# Approximate values from a learned model for possibly hypothetical materials

Compound  Space group  Functional  ΔEf [eV per atom]
IrAg₂TlCl₆  #148  ML-r²SCAN+rVV10  -0.77
GaSr₂Si  #38  ML-DFT-r2SCAN  -0.54